Estimated by a model fitted to DFT

compound & symmetry & system & functional & remark & result \\
\hline
ordered Hf0.5Zr0.5O2 & #7 & Mn_{Zr}-H_{i} associate, an ordered alloy & ML-HSE06 & - & association energy for (Mn_{Zr}–H_{i})⁻⁴ formed from Mn_{Zr}⁻³ + H_{i}⁻¹ (positive means attraction) -0.04 eV \\
alpha-tin(II) oxide & #129 & La_{Sn}-V_{O} associate & ML-estimated HSE06 & - & association energy for Fermi energy at the conduction band edge (positive means attraction) 0.26 eV \\
BN (boron nitride) & #216 & Cu_{i}-H_{i} associate & estimated HSE06 & - & association energy for Fermi energy at the valence band edge (positive means attraction) -1.2 eV \\
monoclinic hafnium(IV) oxide & #14 & F replacing O complexed with vanadium at an interstitial site & surrogate HSE06 & - & association energy for neutral defects (positive means attraction) 1.08 eV \\
beta-trisilicon tetranitride & - & Sc_{Si}-Se_{N} associate & ML-HSE06 & - & association energy for Fermi energy at the conduction band edge (positive means attraction) -0.28 eV \\
wurtzite aluminium nitride & #186 & Ge_{Al}-Sn_{Al} associate & estimated HSE06 & shallow levels aren't counted & (0/+2) charge transition level above the VBM 3.91 eV \\
low quartz (silicon(IV) oxide) & - & Cr_{i}-K_{i} associate & ML-predicted HSE06 & - & association energy for neutral defects (positive means attraction) 2.15 eV \\
CaF2 & Fm-3m & W on Ca's site next to a vacancy of Ca & estimated HSE06 & - & association energy for Fermi energy at mid-gap (positive means attraction) 1.7 eV \\
monoclinic ZrO2 & P21/c & Na on Zr's site next to interstitial K & ML-HSE06 & shallow levels aren't counted & (-2/0) charge transition level below the CBM 3.78 eV \\
wurtzite zinc monoxide & #186 & interstitial vanadium diffusion, charge state +5 & ML-estimated r²SCAN & - & migration barrier 1.46 eV \\
tetragonal SrTiO3 & I4/mcm & Mg on Ti's site next to Zr on Ti's site & ML-HSE06 & shallow levels aren't counted & (0/+1) charge transition level above the VBM 0.44 eV \\
rock salt magnesium monoxide & #225 & diffusion of Mg-site Fe via Mg vacancies, charge state 0 & ML-estimated r²SCAN & - & migration barrier 2.48 eV \\
corundum (aluminum(III) oxide) & - & Ta_{Al}-Cu_{i} associate & estimated HSE06 & shallow levels aren't counted & (+2/+3) charge transition level above the VBM 4.12 eV \\
bixbyite In2O3 & Ia-3 & Ga on In's site next to Si on O's site & estimated HSE06 & shallow levels aren't counted & (-1/0) charge transition level above the VBM 2.54 eV \\
ZnTe & F-43m & interstitial Be next to interstitial F & ML-predicted HSE06 & - & association energy for (Be_{i}–F_{i})⁺¹ formed from Be_{i}⁺² + F_{i}⁻¹ (positive means attraction) 1.03 eV \\
beta-gallium sesquioxide & #12 & W_{Ga}-K_{i} associate & ML-predicted HSE06 & - & association energy for (W_{Ga}–K_{i})⁺³ formed from W_{Ga}⁺² + K_{i}⁺¹ (positive means attraction) -0.7 eV \\
zinc-blende InP & F-43m & interstitial Cu next to interstitial Na & ML-predicted HSE06 & - & association energy for (Cu_{i}–Na_{i})⁺² formed from Cu_{i}⁺¹ + Na_{i}⁺¹ (positive means attraction) -0.19 eV \\
zinc blende gallium monophosphide & - & Cr_{i}-F_{i} associate & surrogate HSE06 & shallow levels aren't counted & (0/+1) charge transition level above the VBM 0.57 eV \\
cubic Sc2O3 & Ia-3 & Ge on Sc's site next to a vacancy of Sc & estimated HSE06 & shallow levels aren't counted & (-2/+1) charge transition level above the VBM 1.65 eV \\
zinc blende cadmium(II) telluride & - & Nb_{Cd}-Sn_{Cd} associate & estimated HSE06 & - & association energy for neutral defects (positive means attraction) 0.04 eV \\
bulk 2H-moly disulfide & #194 & F_{i} migration, charge state +1 & ML-r²SCAN & - & migration barrier 1.41 eV \\
zinc blende ZnSe & - & Cu_{i}-N_{i} associate & ML-estimated HSE06 & - & association energy for neutral defects (positive means attraction) 2.38 eV \\
wurtzite gallium mononitride & #186 & Hf_{Ga}-Ga_{i} associate & estimated HSE06 & shallow levels aren't counted & (+2/+4) charge transition level above the VBM 1.52 eV \\
GeO2 & P42/mnm & Fe migration by the interstitial mechanism, rutile, charge +3 & surrogate r²SCAN & - & migration barrier 0.73 eV \\
c-elemental silicon & - & C_{i}-Cl_{i} associate & ML-HSE06 & - & association energy for Fermi energy at the conduction band edge (positive means attraction) 2.23 eV \\
rhombohedral lanthanum aluminium oxide & #167 & Co_{i} migration, charge state +2 & surrogate r²SCAN & - & migration barrier 1.47 eV \\
3C-SiC & F-43m & C on Si's site next to interstitial Mn & ML-estimated HSE06 & - & association energy for (C_{Si}–Mn_{i})⁺¹ formed from C_{Si}⁰ + Mn_{i}⁺¹ (positive means attraction) 1.9 eV \\
rhombohedral lithium metatantalate & #161 & S_{i} migration, charge state +2 & ML-predicted r²SCAN & - & migration barrier 1.36 eV \\
ZnS & F-43m & W migration by the interstitial mechanism, zinc-blende, charge +2 & surrogate HSE06 & - & migration barrier 1.25 eV \\
zinc blende Si0.5Ge0.5 & #216 & Ga_{Ge}-Be_{i} associate, an ordered alloy & ML-predicted HSE06 & shallow levels aren't counted & (-1/+1) charge transition level above the VBM 0.77 eV \\
diamond-cubic germanium & - & S on a lattice site complexed with vanadium at an interstitial site & ML-estimated HSE06 & shallow levels aren't counted & (0/+1) charge transition level below the CBM 0.15 eV \\
InGaZnO4 (indium gallium zinc oxide) & #10 & As_{In}-Se_{O} associate, an ordered alloy & ML-predicted HSE06 & shallow levels aren't counted & (+2/+4) charge transition level above the VBM 0.26 eV \\